The (110) surface plane of RbRhSiO4 [P4122] was studied in ML-DFT-r2SCAN, where its specific surface energy equals 1.00 J/m^2.
a-Si0.09Sb0.1S0.81 was studied in an ML model of a learned potential, where its mass per unit volume equals 2.38 g/cm³.